About these data: all values are estimated by a machine-learned model of the named method and are neither calculated nor measured. Some random noise has been added.

Our ML-predicted DFT-r2SCAN estimate of the relaxed work of separation (impurity left on the energetically preferred surface) for the interface between Ca (001) and β-gallia-structured Ga₂O₃ (100) containing Ti at 8.0 atoms per nm² (remark: not checked against measurements) is 1.5 J m-2.
Question: For the Au (111)/LiTaO₃ (101̄0) junction incorporating 12.1 S atoms per square nanometre (remark: not checked against measurements), what is the relaxed interfacial work of separation in ML-predicted DFT-r2SCAN? Answer: 0.17 J m-2.
At the ML-predicted r2SCAN+rVV10 level, the relaxed film-substrate work of separation for Zn (0001) in contact with MoSi₂ (110) across an interface containing 11.3 Cr atoms per square nanometre (remark: this method has passed no lab check, and failed one on pairs that react) is about 3.8 J m-2.
We consider the Au (001)/NiSi (011) boundary decorated with H at a dose of 1.1e15 cm^-2 (remark: not checked against measurements), for which the ML-predicted DFT-r2SCAN work of separation after relaxation is 0.8 J m-2.
Going by ML-predicted r2SCAN+rVV10, the relaxed separation work for MoC (101̄0) covered first with 7.3 atoms of S per square nanometre and then with Pd (111) (remark: this method has passed no lab check, and failed one on pairs that react) should be 1.5 J m-2.
For the work of separation (relaxed separated slabs minus the joined interface, per unit area, with the impurity on its preferred side) for an interface holding F at 1/3 monolayer coverage between Re (0001) and baddeleyite-structured ZrO₂ (1̄11) (remark: not checked against measurements), the ML-predicted DFT-r2SCAN value is 1.2 J m-2.
As for RuAl (110) deposited over a sheet density of 1.0e15 Si atoms per cm² on β-gallia-structured Al₂O₃ (100) (remark: this method failed a lab check: a work of adhesion's change between two substrates), the film-substrate work of separation (including relaxation, with the impurity remaining on the surface where it is more stable) with ML-predicted r2SCAN+rVV10 comes out at about 0.48 J m-2.
In the case of the AgMg (110)/ZnTiO₃ (0001) stack with N at a dose of 6.8e14 cm^-2 between the layers (remark: this method failed a lab check: a work of adhesion's change between two substrates), the relaxed adhesion energy (work per area to split the interface, minimized over which surface keeps the impurity) from ML-predicted r2SCAN+rVV10 is 1.28 J m-2.
For the relaxed work of separation (cost per unit area of detaching the film, with the impurity on the more favourable face) of PdCoO₂ (011̄2) covered first with 4.4e14 atoms/cm² of N and then with Pd (001) (remark: not checked against measurements), ML-predicted DFT-r2SCAN yields about 1.1 J m-2.
